Compound & Symmetry & Method & Remark & Highest zone-center phonon [cm-1] \\
\hline
Bi$_2$GaGeO$_6$ & P2$_1$/c & ML-HSE06 & without LO-TO splitting & 653 \\
AlBiCl$_6$ & R3 & ML-r2SCAN & without LO-TO splitting & 419 \\
Co$_2$CuHf$_2$Nb & Immm & ML-r2SCAN & without LO-TO splitting & 272 \\
Ca$_4$Se$_3$Te & R3m & ML-r²SCAN+rVV10 & without LO-TO splitting & 244 \\
Mo5O7 & Cm & ML-PBEsol+U & without LO-TO splitting & 665 \\
K$_3$Li$_8$NaP$_4$S$_{16}$ & P$\bar{1}$ & ML-r2SCAN & without LO-TO splitting & 610 \\
BeCd$_5$Se$_5$Te$_3$Zn$_2$ & Pnma & ML-HSE06 & without LO-TO splitting & 472 \\
NO$_2$SrTa & Pmc2$_1$ & ML-r²SCANh & without LO-TO splitting & 988 \\
F$_6$Mg$_2$Ni & C2/m & ML-r2SCAN & without LO-TO splitting & 547 \\
Au$_4$FeTi$_{11}$Zn$_{12}$ & R3m & ML-r2SCAN & without LO-TO splitting & 298 \\
CaC10O2N8H8 & P-1 & ML-r²SCAN+rVV10 & without LO-TO splitting & 3523 \\
Sr6CaMgAs2Au2N2 & P-1 & ML-r²SCAN+rVV10 & without LO-TO splitting & 492 \\
In$_4$RaSe$_7$ & C2/c & ML-r2SCAN & without LO-TO splitting & 239 \\
Ge$_6$O$_6$Sc$_{11}$ & Cmm2 & ML-r²SCAN+U & without LO-TO splitting & 537 \\
AgInK$_2$MnP$_6$ & Pc & ML-r²SCANh & without LO-TO splitting & 449 \\
Co$_3$LiO$_{12}$P$_2$Si & P4$_1$22 & ML-r²SCAN+U & without LO-TO splitting & 1102 \\
CsSbSr & P4/nmm & ML-r²SCAN+rVV10 & without LO-TO splitting & 147 \\
Ba2SnInAs & P21/m & ML-r²SCAN+rVV10 & without LO-TO splitting & 221 \\
BaO$_5$Pr$_2$Zn & I4/mcm & ML-r2SCAN & without LO-TO splitting & 637 \\
SSe$_3$Si$_2$ & Cm & ML-r²SCAN+rVV10 & without LO-TO splitting & 552 \\
Cs$_3$FeO$_3$ & P2$_1$/c & ML-r²SCAN+U & without LO-TO splitting & 638 \\
Hf$_2$O$_6$Sn & C2/c & ML-HSE06 & without LO-TO splitting & 795 \\
BaLu$_2$O$_5$Zn & Pnma & ML-r2SCAN & without LO-TO splitting & 622 \\
MnAsO$_4$·H$_2$O & C2/c & ML-r²SCAN+U & without LO-TO splitting & 3332 \\